Surrogate-model predictions for known or invented materials.

Ti5Te4/Si(100) metal-semiconductor junction, with Li segregated at the interface; ML-r²SCAN; interface energy 0.63 J/m²